A fitted model's guesses for real and hypothetical materials (not simulated directly).

ML-r²SCAN gives hexagonal Sn3Ir2RhSc3 (P-62m, hexagonal) a compression modulus of 139 GPa.